Estimated by a model fitted to DFT

With estimated HSE, we obtain for K_i-Cl_i in wurtzite AlN a complex binding energy for E_F = E_v + E_g/2 (positive means attraction) of 0.13 eV.